# Predictions of a model fitted to DFT for real and hypothetical materials

- Rb2AgGa3F12 (space group R-3m): ML-r2SCAN electron mass (in the ab plane) 0.53 m_e